# A fitted model's guesses for materials that may not exist (not simulated directly)

Q: What does ML-r2SCAN+rVV10 with HSE06 band edges give for the YAlO$_{3}$ (010)–K (110) interface?
A: The Schottky barrier Φ$_{n}$ is 3.01 eV.

Q: What does ML-DFT (r2SCAN) give for a film of Bi$_{3}$Hf on a-ZrO$_{2}$ (remark: a learned potential made the glass; this method failed a lab check)?
A: The effective workfunction Φ$_{eff}$ is 3.89 eV.

Task: estimate the ML-DFT (r2SCAN) result for Sr2CuNiN2 (Pmmm).
Answer: predicted VBM–CBM gap 0.00 eV

Task: estimate the ML-DFT (LDA) result for the Sr$_{3}$CuZn$_{2}$Ge$_{3}$(302) surface (Cmcm).
Answer: workfunction 3.63 eV